Crystal & Method & Remark & θ$_{c}$ [°] \\
\hline
Sn (100)/TiAl-terminated antiperovskite-type Ti$_{3}$AlN (111) & ML-r2SCAN+rVV10 & this method failed a lab check & 0 \\
Pb (001)/orthorhombic perovskite-type SrHfO$_{3}$ (001) & ML-r2SCAN+rVV10 & this method failed a lab check & 80 \\
Co(0001) on HfO2(110) (polar orthorhombic hafnia structure) & ML-r2SCAN+rVV10 & this method failed a lab check & 109 \\
Cu$_{3}$Au (111)/monoclinic tungsten trioxide-type WO$_{3}$ (001) & ML-r2SCAN+rVV10 & this method failed a lab check & 124 \\
W (110)/scheelite-type CaWO$_{4}$ (001) & ML-r2SCAN+rVV10 & this method failed a lab check & 129 \\
Pt (001)/anti-CdI2-type Nb$_{2}$C (0001) & ML-r2SCAN+rVV10 & this method failed a lab check & 0 \\
Mg(0001) on Ta-ended TaN(10−11) (tungsten carbide structure) & ML-r2SCAN+rVV10 & this method failed a lab check & 0 \\
Ru (0001)/rock salt-type HfC (001) & ML-r2SCAN+rVV10 & this method failed a lab check & 86 \\
Na (110)/rock salt-type ZrN (001) & ML-r2SCAN+rVV10 & this method failed a lab check & 0 \\
Ni (001)/rock salt-type TiC (110) & ML-r2SCAN+rVV10 & this method failed a lab check & 46 \\
RuAl (110)/M′-fergusonite-type YTaO$_{4}$ (010) & ML-r2SCAN+rVV10 & this method failed a lab check & 132 \\
Os (0001)/molybdenum disilicide-type MoSi$_{2}$ (110) & ML-r2SCAN+rVV10 & this method failed a lab check & 65 \\
CuPd (110)/SiO$_{2}$ (101) (α-cristobalite type) & ML-r2SCAN+rVV10 & this method failed a lab check & 144 \\
Mg (0001)/ThH2-type Pt$_{2}$Si (112) & ML-r2SCAN+rVV10 & this method failed a lab check & 0 \\
Tl (0001)/fluorite-type SrF$_{2}$ (110) & ML-r2SCAN+rVV10 & this method failed a lab check & 105 \\
Tl(0001) on VN(001) (rock salt structure) & ML-r2SCAN+rVV10 & this method failed a lab check & 21 \\
W (110)/orthorhombic perovskite-type LaGaO$_{3}$ (120) & ML-r2SCAN+rVV10 & this method failed a lab check & 119 \\
Bi (0001)/Ti-terminated Mn5Si3-type Ti$_{5}$Si$_{3}$ (10$\bar{1}$1) & ML-r2SCAN+rVV10 & this method failed a lab check & 0 \\
Au (001)/Sr-terminated orthorhombic perovskite-type SrHfO$_{3}$ (010) & ML-r2SCAN+rVV10 & this method failed a lab check & 112 \\
Ca (111)/FeB-type TiB (210) & ML-r2SCAN+rVV10 & this method failed a lab check & 0 \\
Cd (0001)/thortveitite-type Y$_{2}$Si$_{2}$O$_{7}$ (111) & ML-r2SCAN+rVV10 & this method failed a lab check & 87 \\
Be (0001)/orthorhombic perovskite-type NaTaO$_{3}$ (120) & ML-r2SCAN+rVV10 & this method failed a lab check & 125 \\
Re(0001) on TiSi2(010) (C49 structure) & ML-r2SCAN+rVV10 & this method failed a lab check & 72 \\
CuAu (101)/Al-terminated 211 MAX-type Ti$_{2}$AlN (0001) & ML-r2SCAN+rVV10 & this method failed a lab check & 3 \\
Tl (0001)/C-terminated tungsten carbide-type MoC (0001) & ML-r2SCAN+rVV10 & this method failed a lab check & 0 \\
CuZn (110)/rock salt-type CaO (001) & ML-r2SCAN+rVV10 & this method failed a lab check & 121 \\
Mo(110) on BaO-ended BaZrO3(001) (cubic perovskite structure) & ML-r2SCAN+rVV10 & this method failed a lab check & 136 \\
K (110)/MnP-type NiGe (210) & ML-r2SCAN+rVV10 & this method failed a lab check & 0 \\
Cr (110)/N-terminated δ-MoN-type MoN (11$\bar{2}$0) & ML-r2SCAN+rVV10 & this method failed a lab check & 82 \\
Tl(0001) on Zr-ended SrZrO3(010) (orthorhombic perovskite structure) & ML-r2SCAN+rVV10 & this method failed a lab check & 72 \\
Ta (110)/wolframite-type InTaO$_{4}$ (010) & ML-r2SCAN+rVV10 & this method failed a lab check & 93 \\
Fe (110)/HfO$_{2}$ (111) (baddeleyite type) & ML-r2SCAN+rVV10 & this method failed a lab check & 115 \\